Estimates for ideal, clean interfaces

- W(110) on Bi2O3(010) (bismite structure): ML-estimated r2SCAN+rVV10 (remark: this method failed a lab check: a work of adhesion's change between two substrates) work of separation 1.7 J/m²
- Pm-3n V3Sb(110) on I-42d CuInSe2(110): ML-estimated r2SCAN+rVV10 (remark: this method failed a lab check: work of separation) work of separation 3 J/m²